Machine-learning estimates, not calculations

I4/mmm Pt2Si(100) on R-3m PdCoO2(0001)
functional: ML-estimated r²SCAN+rVV10
separation work: 4.2 J m-2

CaO(100) [Fm-3m] covered by BaTe$_{2}$(112) [I4/mcm]
functional: ML-estimated r²SCAN+rVV10
separation work: 0.5 J m-2

InSe(0001) [P-6m2] covered by RuGa$_{2}$(001) [Fddd]
functional: ML-estimated r²SCAN+rVV10
separation work: 0.7 J m-2

P21/m Ir4Si5(001) on Pm-3n Mo3Si(111)
functional: ML-estimated r²SCAN+rVV10
separation work: 4.8 J m-2

Pd(001) on LaGaO3(010) (orthorhombic perovskite structure)
functional: ML-estimated r²SCAN+rVV10
remark: this method failed a lab check: a work of adhesion's change between two substrates
ideal work of separation (W$_{sep}$): 2 J m-2

SnWO$_{4}$(010) [Pnna] covered by TiO$_{2}$(101) [I4$_{1}$/amd]
functional: ML-estimated r²SCAN+rVV10
separation work: 0.4 J m-2

YCo$_{5}$(10-10) [P6/mmm] covered by BaAg$_{5}$(11-21) [P6/mmm]
functional: ML-estimated r²SCAN+rVV10
separation work: 2.5 J m-2

R-3m GaGeTe(0001) on Pnma SrCaSn(100)
functional: ML-estimated r²SCAN+rVV10
separation work: 0.5 J m-2